Machine-learning estimates, not calculations

Crystal & Space group & Case & Method & Result \\
\hline
4H-SiC & P63mc & F on C's site next to Sr on Si's site & ML-HSE06 & E_b (F_{C}^+ + Sr_{Si}^2- → (F_{C}-Sr_{Si})^-, isolated defects minus complex) 3.48 eV \\
zinc-blende aluminum arsenide & - & tellurium–gallium defect pair (Te_{As}–Ga_{Al}) & surrogate HSE06 & E_b (Ga_{Al}^0 + Te_{As}^+ → (Ga_{Al}-Te_{As})^+, isolated defects minus complex) 0.08 eV \\
monoclinic hafnium oxide & P2_1/c, monoclinic & yttrium–selenium defect pair (Y_{Hf}–Se_{O}) & ML-predicted HSE06 & E_b (Se_{O}^4+ + Y_{Hf}^- → (Se_{O}-Y_{Hf})^3+, isolated defects minus complex) 1.25 eV \\
cubic gallium arsenide & - & vacancy–selenium defect pair (V_{As}–Se_{As}) & surrogate HSE06 & E_b (Se_{As}^+ + V_{As}^+ → (Se_{As}-V_{As})^2+, isolated defects minus complex) -0.04 eV \\
wurtzite BeO & P63mc & vacancy of O next to interstitial Li & ML-predicted HSE06 & E_b (neutral defects, isolated defects minus complex) 3.28 eV \\
rutile titanium dioxide & - & hydrogen–tellurium defect pair (H_{i}–Te_{O}) & estimated HSE06 & E_b (Te_{O}^2+ + H_{i}^+ → (Te_{O}-H_{i})^3+, isolated defects minus complex) 0.16 eV \\
wurtzite GaN & P63mc & Ge on Ga's site next to interstitial Ga & ML-HSE06 & E_b (Fermi energy at mid-gap, isolated defects minus complex) -1.02 eV \\
monoclinic zirconia & - & tellurium–magnesium defect pair (Te_{O}–Mg_{Zr}) & ML-HSE06 & E_b (Mg_{Zr}^2- + Te_{O}^0 → (Mg_{Zr}-Te_{O})^2-, isolated defects minus complex) 1.02 eV \\
zinc-blende gallium phosphide & F-43m, cubic & hafnium–germanium defect pair (Hf_{Ga}–Ge_{Ga}) & surrogate HSE06 & E_b (neutral defects, isolated defects minus complex) -0.22 eV \\
cubic diamond (carbon) & - & chlorine–phosphorus defect pair (Cl_{i}–P_{C}) & ML-HSE06 & E_b (neutral defects, isolated defects minus complex) 1.9 eV \\
wurtzite AlN & P63mc & As on N's site next to Na on Al's site & ML-estimated HSE06 & E_b (As_{N}^0 + Na_{Al}^2- → (As_{N}-Na_{Al})^2-, isolated defects minus complex) 0.02 eV \\
2H-molybdenum disulfide & P6_3/mmc, hexagonal & tin–carbon defect pair (Sn_{Mo}–C_{S}) & ML-HSE06 & E_b (neutral defects, isolated defects minus complex) 0.6 eV \\
rhombohedral lanthanum aluminate & - & vacancy–lithium defect pair (V_{O}–Li_{Al}) & ML-predicted HSE06 & E_b (Li_{Al}^2- + V_{O}^+ → (Li_{Al}-V_{O})^-, isolated defects minus complex) 0.78 eV \\
zincite (zinc oxide) & - & iron–tantalum defect pair (Fe_{i}–Ta_{Zn}) & ML-HSE06 & E_b (Ta_{Zn}^3+ + Fe_{i}^2+ → (Ta_{Zn}-Fe_{i})^5+, isolated defects minus complex) -2.24 eV \\
IGZO & P2/m, monoclinic & scandium–oxygen defect pair (Sc_{In}–O_{In}), an ordered alloy & ML-estimated HSE06 & E_b (O_{In}^0 + Sc_{In}^0 → (O_{In}-Sc_{In})^0, isolated defects minus complex) 0.35 eV \\
rutile GeO2 & P42/mnm & Sc on Ge's site next to Zn on Ge's site & ML-HSE06 & E_b (Sc_{Ge}^- + Zn_{Ge}^2- → (Sc_{Ge}-Zn_{Ge})^3-, isolated defects minus complex) -0.79 eV \\